As2AgPSe4 in I-4, no. 82 / ML-r²SCAN+rVV10 shifted to the HSE06 gap / refractive index extrapolated to infinite wavelength: 3.0